Predictions of a model fitted to DFT for real and hypothetical materials (not simulated directly)

an ML model of a learned potential gives glassy As<sub>8</sub>S<sub>31</sub>Sb<sub>9</sub>Se<sub>37</sub>Si<sub>15</sub> a density of 3.27 g/cm³. ML-r2SCAN+rVV10 predicts that the IrO<sub>2</sub>(110)/WSe<sub>2</sub> monolayer contact has a unrelaxed work of separation of 0.52 J/m². ML-DFT-r2SCAN predicts that MgNa<sub>2</sub>Br<sub>4</sub> (space group R3m, #160) has an electronic permittivity by r2SCAN of 2.78. ML-DFT-r2SCAN predicts that Ga<sub>3</sub>Au<sub>2</sub>IrY<sub>3</sub> (space group F222, #22) has a plasma frequency of 3.40 eV. ML-r2SCAN+rVV10 predicts that AuSn(0001) deposited on MgO(100), lattice match 2 (remark: this method failed a lab check) has a work of separation of 0.60 J/m². ML-r2SCAN+rVV10 gives glassy Ti<sub>0.63</sub>Bi<sub>0.21</sub>Si<sub>0.09</sub>Nb<sub>0.07</sub>O<sub>1.93</sub> (remark: a learned potential made the glass) a Young's modulus of 93 GPa. ML-DFT-HSE06 predicts that Sn<sub>3</sub>Ag<sub>9</sub>Ga<sub>2</sub>K<sub>3</sub>S<sub>15</sub> (space group Pc, #7) has an estimated band gap of 1.81 eV. ML-DFT-r2SCAN predicts that glassy Al<sub>0.73</sub>Lu<sub>0.14</sub>Mg<sub>0.07</sub>La<sub>0.06</sub>O<sub>1.465</sub> (remark: a learned potential made the glass) has a static dielectric constant of 10.5. ML-DFT-r2SCAN gives GaBiGeO<sub>5</sub> (space group C2/c, #15) an electron effective mass of 0.94 m_e. ML-r2SCAN+U gives FeNaLaCaO<sub>6</sub> (space group Pc, #7) (at a temperature of 300 K) an isotopically pure lattice thermal conductivity of 2.05 W/(m K). ML-r2SCAN+U predicts that Sc6Mn2NiO15 (space group P-1) has a hole mass of 5.7 m_e. ML-r2SCAN+rVV10 predicts that glassy In<sub>0.54</sub>Al<sub>0.28</sub>Zr<sub>0.12</sub>Zn<sub>0.06</sub>O<sub>1.53</sub> (remark: a learned potential made the glass) has a formation energy of -2.42 eV/atom. ML-DFT-r2SCAN gives Ga<sub>2</sub>Al<sub>5</sub>Lu(001) surface (space group I4/mmm, #139) a work function of 4.24 eV. ML-r2SCAN with HSE06 band edges gives Si<sub>V</sub> in VLuO<sub>4</sub> (space group I4<sub>1</sub>/a, #88) (remark: further charges may be stable) a transition level above valence band (0/-1) of 1.13 eV. ML-DFT-HSE06 gives MoW<sub>3</sub>Te<sub>2</sub>Se<sub>6</sub> (space group P-6m2, #187) an electronic permittivity of 12.6. ML-DFT-HSE06 predicts that InRbSe<sub>2</sub> (space group R-3m, #166) has an estimated band gap of 2.01 eV.